Ba₃Ga₃SbSi₂O₁₄ (No. 150) | ML-G0W0 with spin-orbit coupling | predicted energy band gap: 6.2 eV
ordered Ge₀.₂₅Si₀.₇₅Po (No. 160) | ML-HSE06 | predicted energy band gap: 0.0 eV
LaCe2LuN4 (P2/m) | ML-HSE06 | predicted energy band gap: 0.0 eV
TiBrCl (Pmn21) | ML-HSE06 | predicted energy band gap: 2.7 eV
LiCa₃GaAs₂S₂ (No. 10) | ML-HSEsol | predicted energy band gap: 1.4 eV
RaCrF₆ (No. 12) | ML-HSE06 | predicted energy band gap: 3.1 eV
RbCsBeSe₂ (No. 67) | ML-HSE06 | predicted energy band gap: 3.6 eV
Li₄Ca₂Cu₆As₄S₁₃ (No. 121) | ML-HSE06 | predicted energy band gap: 2.3 eV
CsPt₂O₃ (No. 166) | an ML model of an optimally tuned hybrid with spin-orbit coupling | predicted energy band gap: 2.6 eV
SrAl2ON2 (Cmc21) | ML-HSE06 | predicted energy band gap: 4.2 eV
K₃DyNb₂O₈ (No. 164) | ML-GW (G0W0 from r2SCAN) (remark: 4f levels left out) | predicted energy band gap: 7.0 eV
ZnAg₂SnTe₂Se₂ (No. 5) | ML-HSE06+D3 | predicted energy band gap: 0.8 eV
C7H12Cl2O (P-1) | ML-HSE06 | predicted energy band gap: 5.8 eV
Ca₂Cl₃F (No. 72) | ML-HSE06 | predicted energy band gap: 6.7 eV
Th₄WS₁₀ (No. 87) | ML-HSE06 | predicted energy band gap: 1.3 eV
Ag₂Cd₇Sb₈Br₆ (No. 12) | ML-HSE06 | predicted energy band gap: 1.2 eV